Estimates, from a fitted model

For each compound: ML-estimated volume per atom [Å³]; ML-estimated thermal conductivity [W/(m K)]; ML-estimated point of fusion [K]; ML-estimated formation enthalpy [eV per atom]
NaCu₃GaMo₅O₂₀ | 13.75 1.98 1208 -1.77
Pr₄S₃O₁₀F₆ | 13.54 2.00 1233 -3.15
Ca₂MnTeO₆ | 12.17 2.95 1862 -2.44
Li₂HgI₄ | 34.9 0.62 607 -0.96
Li2FeCuF7 | 10.87 2.40 969 -2.58
SrAl2Cl8 | 28.1 0.75 549 -2.13
Yb3Ge2 | 24.6 1.62 1567 -0.83
ScHo | 27.9 12.1 1623 -0.10
ScBe13 | 9.08 74 1812 -0.19
Cs₃P₅O₉ | 20.7 1.81 754 -2.22
RbH4SIO4 | 15.71 0.92 539 -1.16
K₂Mn₂V₂O₇F₂ | 14.53 1.92 1250 -2.53
Nb4Mo6P6O19 | 12.64 3.79 1562 -2.11
Tl₂SbTe₃ | 33.3 0.57 738 -0.22
Rb₉YbGe₃H₂O₅ | 26.3 0.75 869 -1.24
HfBPb | 17.21 23.1 1903 -0.54
Sr₀.₉₉Eu₀.₀₁Sn₅ | 28.3 12.8 746 -0.33
SrIrF₆ | 13.44 1.59 873 -2.61
NaErSiO₄ | 12.70 2.70 1813 -3.31
LiGd6Bi3Se14 | 25.4 0.67 1474 -1.46
F4Fe3P6Sr4 | 17.45 3.32 1406 -1.94
CoNiH24Mo2O20 | 9.13 1.58 590 -1.18
Ti₂Zn₅Bi₂O₁₂ | 12.50 1.41 1399 -2.06
K6SrO4 | 20.9 1.73 1155 -1.61